# Machine-learning estimates for real and hypothetical materials (not calculations)

ML-r2SCAN+rVV10 with HSE06 band edges predicts that the PrCuS2(001)/MgB7(010) interface (remark: 4f levels left out) has a ΔE_v (film relative to the substrate) of -0.27 eV. ML-r2SCAN+rVV10 with HSE06 band edges predicts that the CaCd2Sb2(0001)/Ag3PSe4(010) interface has a ΔE_v (film relative to the substrate) of 1.23 eV. ML-r2SCAN+rVV10 with HSE06 band edges predicts that the MgSiN2(120)/KBr(100) interface has a ΔE_v (film relative to the substrate) of 1.19 eV. ML-r2SCAN+rVV10 with HSE06 band edges predicts that I-4 ZnAl2Se4(100) on Pmmm KAuO2(011) has a ΔE_v (film relative to the substrate) of -0.64 eV.